At the ML-r2SCAN+rVV10 level, monolayer WSi2N4 on TiN(100) shows an unrelaxed work of adhesion of 0.46 J m-2. At the ML-r²SCAN level, the (100) surface of orthorhombic UVC2 (space group Pnma, #62) shows a surface energy γ of 2.84 J m-2. At the ML-r2SCAN with HSE06 band edges level, a scandium dodecaboride/F-terminated diamond (111) Schottky junction (remark: this method failed a lab check) shows a Schottky barrier to the conduction band of 0.72 eV. At the ML-r2SCAN+rVV10 level, Cs3KAg2As2 (space group Pm) shows a shear modulus μ of 8.9 GPa.